Approximate values from a learned model for materials that may not exist (not first-principles results)

compound  space group  theory  remark  top zone-centre optical mode [cm^-1]
AgPdRhO₄  P1̄  ML-r²SCAN  without LO-TO splitting  622
Ba₄SrAs₄  Cmce  ML-r²SCAN  without LO-TO splitting  210
BaLaAsTe  R3m  ML-r2SCAN+rVV10  without LO-TO splitting  154
BiGaTiS₅  Pna2₁  ML-r2SCAN+rVV10  without LO-TO splitting  412
Eu₂GeMoO₈  I4̄  ML-r²SCAN  without LO-TO splitting  858
SrAlInTe₄  P2/m  ML-r2SCAN+rVV10  without LO-TO splitting  344
Ti₃SnC₂  P6₃/mmc  ML-r²SCAN  without LO-TO splitting  660
SrCaLu₂O₅  Pa3̄  ML-r²SCAN  without LO-TO splitting  655
CrTeO₄  Pnma  ML-r2SCAN+U  without LO-TO splitting  796
DyP  Fm-3m  ML-r2SCAN+rVV10  without LO-TO splitting  210
Mg3AgPdAu3  Imm2  ML-r²SCAN  without LO-TO splitting  253
Ga₃Cu₄NiW₄O₂₄  Cc  ML-PBEsol+U  without LO-TO splitting  883